## In2 Pd8 Zn1 (C2/m, #12)
ML-r²SCAN results
interband ε2 (2 eV): 16.6

## Bi1 Pd2 Pr2 (P4/mbm, #127)
ML-r2SCAN+rVV10 results
interband ε2 (2 eV): 17.7

## Ag4 Ca1 In8 (I4/mmm, #139)
ML-r²SCAN results
interband ε2 (2 eV): 23.4

## B9 Hf3 In3 Mg2 Na1 (Imm2, #44)
ML-r²SCAN results
interband ε2 (2 eV): 16.5

## Ba1 Cu2 Fe5 Ni3 O15 (Cm, #8)
ML-r2SCAN+U results
interband ε2 (2 eV): 3.96

## Al2 Cu1 Rh1 (Pnma, #62)
ML-r²SCAN results
interband ε2 (2 eV): 16.7

## Zn2NiGe4Au (Pm)
ML-r²SCAN results
interband ε2 (2 eV): 27.2

## Ag2 Au1 Mo3 Pt6 (P2, #3)
ML-r²SCAN results
interband ε2 (2 eV): 31.0

## N2 Ta2 V1 (R-3m, #166)
ML-r²SCAN results
interband ε2 (2 eV): 23.0

## Au1 Cu5 Y6 (Cmmm, #65)
ML-r²SCAN results
interband ε2 (2 eV): 5.98

## In4 Mg5 Ni1 (P4/mmm, #123)
ML-r²SCAN results
interband ε2 (2 eV): 18.0

## Ge2 Ni2 Zr1 (I4/mmm, #139)
ML-r²SCAN results
interband ε2 (2 eV): 14.0